At the ML-DFT-r2SCAN level, Ta at infinite dilution in α-aluminium shows an enthalpy of solution from the pure element of -0.7 eV.
At the ML-r²SCAN+rVV10 level, amorphous Sb79W21 oxynitride with 24% N (remark: a learned potential made the glass) shows an energy of formation of -1.5 eV/atom.
According to ML-DFT-r2SCAN, the (130) surface of SrPdZn2 (space group Cmcm) has a workfunction of 3.2 eV.
At the ML-DFT-r2SCAN level, Al2C23Hf19Pb6Ta9 (space group R3m) shows a predicted E_g of 0.0 eV.
According to ML-r²SCAN+rVV10 with HSE06 band edges, Br on Te's site in K3NbTe4 (space group Pnma) (in the growth that favours it most) (remark: further charges may be stable) has a formation energy ΔE_f with the Fermi level at the center of the bandgap of 0.9 eV.
According to ML-DFT-r2SCAN, B2Mg2O12TeZr2 (space group C2) has a shear modulus G of 80 GPa.
According to ML-DD-RSH-CAM with spin-orbit coupling, AsCdInS (space group Cc) has a predicted E_g of 1.1 eV.
At the ML-DFT-r2SCAN level, Ni9Sc2Ti (space group R-3m) shows an E_f of -0.4 eV/atom.
At the ML-DFT-r2SCAN level, FKO3U (space group P21/m) shows a hole effective mass of 6 m₀.
At the ML model of a dielectric-dependent hybrid with spin–orbit coupling level, the junction between NaSbO3 and KTaO3 grown on KNbO3(001) (remark: this method failed a lab check) shows a conduction band offset E_c(second layer) − E_c(first layer) of 1.3 eV.
According to ML-DFT-r2SCAN, Ac3AlSe6 (space group R-3) (temperature: 300 K) has a k_L (no isotope scattering) of 1.3 W/mK.
At the ML model of a dielectric-dependent hybrid with spin–orbit coupling level, the junction between YScO3 and La0.5Bi0.5In0.5Y0.5O3 grown on KTa0.5Sb0.5O3(001) (remark: this method failed a lab check) shows a conduction band offset E_c(second layer) − E_c(first layer) of -1.7 eV.
At the ML-DFT-r2SCAN level, largely disordered LaNb on amorphous ZrO2 (remark: a learned potential made the glass) shows a rigid work of separation of 4.1 J m-2.
According to ML-r²SCAN+U, LiNiTiO4 (space group Imma) has a shear modulus G of 68 GPa.
According to an ML model of a dielectric-dependent hybrid with spin–orbit coupling, the junction between LaScO3 and CaGe0.5Zr0.5O3 grown on Ba0.5Pb0.5ZrO3(001) (remark: this method failed a lab check) has a valence band offset E_v(first layer) − E_v(second layer) of 0.4 eV.
According to ML-r²SCAN with HSE06's shift, S66In34 glass (remark: a learned potential made the glass; this method failed a lab check) has a predicted Tauc optical gap of 1.9 eV.